Estimates for ideal, clean interfaces

Formula & Theory & Remark & Result \\
\hline
In(110)/Zr2Si(001) & ML-predicted r2SCAN+rVV10 & - & work of separation per unit area 2.63 J m⁻² \\
hexagonal BN(0001)/KErTe2(0001) & ML-predicted r2SCAN+rVV10 & - & work of separation per unit area 0.2 J m⁻² \\
TaSi2(10-11)/TmIn3(110) & ML-predicted r2SCAN+rVV10 & - & work of separation per unit area 2.38 J m⁻² \\
Pnma Cr3C2(101) on F-43m NiMnSb(100) & ML-predicted r2SCAN+rVV10 & - & work of separation per unit area 3.61 J m⁻² \\
Ir(111)–B-terminated NbB2(0001) interface & ML-predicted r2SCAN+rVV10 & this method has passed no lab check, and failed one on pairs that react & interface separation energy 4.48 J m⁻² \\
SrZnO2(100)/TiS2(0001) & ML-predicted r2SCAN+rVV10 & - & work of separation per unit area 0.42 J m⁻² \\
PtSi(011)/BaNbO3(110) & ML-predicted r2SCAN+rVV10 & - & work of separation per unit area 1.58 J m⁻² \\
C2/m Sc2Si2O7(010) on P42/mnm TiO2(101) & ML-predicted r2SCAN+rVV10 & - & work of separation per unit area 1.14 J m⁻² \\
Pnma IrSi(101) on Cm B4C(010) & ML-predicted r2SCAN+rVV10 & this method failed a lab check: work of separation & work of separation per unit area 3.1 J m⁻² \\
Hf2Ge(211)/K2MgH4(001) & ML-predicted r2SCAN+rVV10 & this method failed a lab check: work of separation & work of separation per unit area 0.7 J m⁻² \\
BaAgP(10-10)/MgF2(100) & ML-predicted r2SCAN+rVV10 & - & work of separation per unit area 0.32 J m⁻² \\
cubic TaN(100)/RbLuS2(10-11) & ML-predicted r2SCAN+rVV10 & this method failed a lab check: work of separation & work of separation per unit area 0.59 J m⁻² \\
YAg(110)/YNi2(110) & ML-predicted r2SCAN+rVV10 & - & work of separation per unit area 3.06 J m⁻² \\
PtAl(110)/SrAs(10-10) & ML-predicted r2SCAN+rVV10 & this method failed a lab check: work of separation & work of separation per unit area 1.96 J m⁻² \\
Ni3Sn4(100)/NbGa3(112) & ML-predicted r2SCAN+rVV10 & - & work of separation per unit area 2.82 J m⁻² \\
P4/nmm InBi(001) on R-3c GaF3(10-14) & ML-predicted r2SCAN+rVV10 & this method failed a lab check: work of separation & work of separation per unit area 0.53 J m⁻² \\
NiMnSb(111)/Mo3Ga(100) & ML-predicted r2SCAN+rVV10 & - & work of separation per unit area 3.82 J m⁻² \\
Pnma Ru2Si(100) on R-3m KSmS2(0001) & ML-predicted r2SCAN+rVV10 & this method failed a lab check: work of separation & work of separation per unit area 0.87 J m⁻² \\
I4/mmm In(001) on Pa-3 MgTe2(100) & ML-predicted r2SCAN+rVV10 & this method failed a lab check: work of separation & work of separation per unit area 0.55 J m⁻² \\
Mg2Sn(110)/Ba2HfS4(001) & ML-predicted r2SCAN+rVV10 & - & work of separation per unit area 0.63 J m⁻² \\
R-3m RbTbSe2(10-14) on Pnma BaCu2Se2(001) & ML-predicted r2SCAN+rVV10 & - & work of separation per unit area 1.12 J m⁻² \\
Rh(100)/SiTe2(01-11) & ML-predicted r2SCAN+rVV10 & - & work of separation per unit area 3.29 J m⁻² \\
RhTe(10-10)/Sb(01-15) & ML-predicted r2SCAN+rVV10 & - & work of separation per unit area 0.7 J m⁻² \\
Se(10-10)/BaZrN2(001) & ML-predicted r2SCAN+rVV10 & - & work of separation per unit area 0.76 J m⁻² \\